| Compound | Theory | Remark | Hole barrier from the first layer into the second [eV] |
|---|---|---|---|
| K0.5Ag0.5NbO3/Sr0.5Pb0.5SnO3 heterostructure (substrate: Ba0.5Ca0.5Hf0.25Sn0.75O3(001)) | an ML model of a dielectric-dependent hybrid with spin–orbit coupling | this method failed a lab check | -0.1 |
| KNb0.25Sb0.75O3/LaGa0.75Sc0.25O3 heterostructure (substrate: LaScO3(001)) | an ML model of a dielectric-dependent hybrid with spin–orbit coupling | this method failed a lab check | -0.3 |